Ru2B3 on α-Ga2O3(0001) by ML-r2SCAN with HSE06 band edges (remark: this method failed a lab check) -> electron barrier 0.80 eV
rhenium(101̄0) [P6₃/mmc]/potassium selenide (111) [Fm3̄m] by ML-r2SCAN+rVV10 (remark: this method failed a lab check) -> work of separation 0.85 J/m²